Rough figures, taken from calculations and perturbed at random.

Approximate HSE06 pair binding energy (Mg_{Hf}⁻¹ + N_{O}⁺³ ⇌ (Mg_{Hf}–N_{O})⁺², > 0 is attractive) for Mg on Hf's site next to N on O's site in HfO2 (Pca21): 3.09 eV.
If you need the pair binding energy (Al_{Si}⁰ + H_{i}⁺¹ ⇌ (Al_{Si}–H_{i})⁺¹, > 0 is attractive) for an aluminum-on-silicon substitution paired with hydrogen at an interstitial site in α-quartz SiO2, approximate HSE06 gives 0.5 eV.
In this work, the pair binding energy (n-type limit, EF = Ec, > 0 is attractive) for a rhenium-on-molybdenum substitution paired with hydrogen at an interstitial site in 2H-MoS2 (P63/mmc, hexagonal) (remark: the donor level of Re_Mo is probably too deep) at the approximate HSE06 level is 0.74 eV.
This section concerns a carbon-on-nitrogen substitution paired with hydrogen at an interstitial site in beta-Si3N4 (P63/m, hexagonal), whose pair binding energy (n-type limit, EF = Ec, > 0 is attractive) in approximate HSE06 is about -0.3 eV.
We report the approximate HSE06 pair binding energy (Fermi level at the host's own trapped hole's level, > 0 is attractive) for a gallium-on-zirconium substitution paired with a lanthanum-on-zirconium substitution in monoclinic ZrO2 (remark: the host may rearrange around Ga_Zr–La_Zr(+1); a lower state of Ga_Zr–La_Zr(+1) may be missing; the host may rearrange around Ga_Zr(+2); the host may rearrange around La_Zr(+2)) as 1.48 eV.
Here the pair binding energy (Ga_{Hf}⁰ + Mg_{Hf}⁺¹ ⇌ (Ga_{Hf}–Mg_{Hf})⁺¹, > 0 is attractive) for a gallium-on-hafnium substitution paired with a magnesium-on-hafnium substitution in ordered Hf0.5Zr0.5O2 (Pc, monoclinic, an ordered alloy) (remark: the host may rearrange around Ga_Hf–Mg_Hf(+1); the host may rearrange around Mg_Hf(+1); a lower state of Mg_Hf(+1) may be missing) is given by approximate r²SCAN as about 0.76 eV.
Here the pair binding energy (S_{Si}⁺² + Sn_{Si}⁰ ⇌ (S_{Si}–Sn_{Si})⁺², > 0 is attractive) for a substitutional sulfur impurity paired with a substitutional tin impurity in c-Si is given by approximate HSE06 as 0.53 eV.
Q: What is the approximate r²SCAN pair binding energy (Al_{Si}⁰ + B_{Si}⁰ ⇌ (Al_{Si}–B_{Si})⁰, > 0 is attractive) for an aluminum-on-silicon substitution paired with a boron-on-silicon substitution in alpha-quartz SiO2 (remark: the host may rearrange around Al_Si–B_Si(0))? A: 0.6 eV.
For a carbon-on-oxygen substitution paired with a chlorine-on-oxygen substitution in β-Ga2O3, we find the approximate HSE06 pair binding energy (C_{O}⁰ + Cl_{O}⁺¹ ⇌ (C_{O}–Cl_{O})⁺¹, > 0 is attractive) to be about 0.10 eV.
Approximate HSE06 | Zn on Ga's site next to a vacancy of N in wurtzite GaN (P63mc) | pair binding energy (Zn_{Ga}⁻¹ + V_{N}⁺³ ⇌ (Zn_{Ga}–V_{N})⁺², > 0 is attractive) | about 2.04 eV
